Neural-network predictions for real and hypothetical materials:

[ML-r2SCAN] Ag alloyed with Tl (T = 550 K): Gibbs free energy of grain boundary segregation = -0.25 eV
[ML-r2SCAN] Cu alloyed with Sn (T = 700 K): Gibbs free energy of grain boundary segregation = -0.61 eV
[ML-r2SCAN] Pt alloyed with Mg (T = 550 K): Gibbs free energy of grain boundary segregation = 0.02 eV
[ML-r2SCAN] Y in Al at 850 K: Gibbs free energy of grain boundary segregation = -0.90 eV
[ML-r2SCAN] Cu alloyed with Ga (T = 650 K): Gibbs free energy of grain boundary segregation = -0.23 eV
[ML-r2SCAN] Mo alloyed with Ti (T = 800 K): Gibbs free energy of grain boundary segregation = -0.10 eV
[ML-r2SCAN] Be in Ir at 850 K: Gibbs free energy of grain boundary segregation = -0.65 eV
[ML-r2SCAN] Mo alloyed with P (T = 750 K): Gibbs free energy of grain boundary segregation = -1.78 eV
[ML-r2SCAN] B dissolved in Co (hcp) at 850 K: Gibbs free energy of grain boundary segregation = -1.27 eV
[ML-r2SCAN] Cu alloyed with In (T = 900 K): Gibbs free energy of grain boundary segregation = -0.54 eV
[ML-r2SCAN] Al alloyed with Ir (T = 800 K): Gibbs free energy of grain boundary segregation = -0.62 eV
[ML-r2SCAN] Rh alloyed with V (T = 400 K): Gibbs free energy of grain boundary segregation = -0.14 eV
[ML-r2SCAN] Pd in Al at 400 K: Gibbs free energy of grain boundary segregation = -0.40 eV
[ML-r2SCAN] C in Al at 800 K: Gibbs free energy of grain boundary segregation = -0.45 eV
[ML-r2SCAN] Sb in Co at 700 K: Gibbs free energy of grain boundary segregation = -0.67 eV
[ML-r2SCAN] Ti alloyed with Sr (T = 550 K): Gibbs free energy of grain boundary segregation = -0.49 eV